Rough figures, taken from calculations and perturbed at random

approximate r²SCAN gives S(i) migration in ordered ferroelectric hafnium zirconate (Pc, no. 7) (charge state -2) (remark: In r2SCAN a form with the displaced host atom further from the guest, or the host further rearranged, lies up to 0.2 eV below the lowest compact form) a migration barrier within the (0 1 0) plane of 0.92 eV.
approximate HSE06 gives P(i) migration in zinc-blende gallium(III) antimonide (F-43m, no. 216) (charge state -1) (remark: The final single points moved r2SCAN's barrier by +0.25 eV, so it depends on the k-points, or on which electronic state a run finds) an energy barrier for three-dimensional migration of 0.22 eV.
approximate r²SCAN gives Fe migration by the interstitial mechanism in GeO2 (P3121) (α-quartz, charge +3, unpaired electrons: 5) a migration barrier along [0 0 1] of 0.05 eV.